{"compound": "KN", "space_group": "Fm-3m", "method": "ML-GGA-PBEsol", "electron-phonon resistivity at 300 K [uOhm cm]": 26}
{"compound": "Mg3Sc3AlIr", "space_group": "I4/mmm", "method": "ML-r²SCAN", "electron-phonon resistivity at 300 K [uOhm cm]": 29}
{"compound": "ScZr4Y3", "space_group": "No. 4", "method": "ML-r²SCAN", "electron-phonon resistivity at 300 K [uOhm cm]": 125}
{"compound": "DyAg2Si2", "space_group": "I4/mmm", "method": "ML-r²SCAN", "electron-phonon resistivity at 300 K [uOhm cm]": 12}
{"compound": "Mo3Cr2Ta6N", "space_group": "No. 188", "method": "ML-GGA-PBEsol", "electron-phonon resistivity at 300 K [uOhm cm]": 45}
{"compound": "AlNi5As2", "space_group": "No. 71", "method": "ML-r²SCAN", "electron-phonon resistivity at 300 K [uOhm cm]": 22}
{"compound": "Co4Al9Mn4Ta7", "space_group": "No. 187", "method": "ML-GGA-PBEsol", "electron-phonon resistivity at 300 K [uOhm cm]": 130}
{"compound": "IrTmSb", "space_group": "No. 189", "method": "ML-r²SCAN", "electron-phonon resistivity at 300 K [uOhm cm]": 70}
{"compound": "Ba6RhAg2", "space_group": "P21/c", "method": "ML-r²SCAN", "electron-phonon resistivity at 300 K [uOhm cm]": 119}
{"compound": "Co2SrB2", "space_group": "No. 139", "method": "ML-r²SCAN", "electron-phonon resistivity at 300 K [uOhm cm]": 21}
{"compound": "Cu3Sr2Si5", "space_group": "No. 72", "method": "ML-GGA-PBEsol", "electron-phonon resistivity at 300 K [uOhm cm]": 22}
{"compound": "ZrNiSi3", "space_group": "No. 107", "method": "ML-GGA-PBEsol", "electron-phonon resistivity at 300 K [uOhm cm]": 21}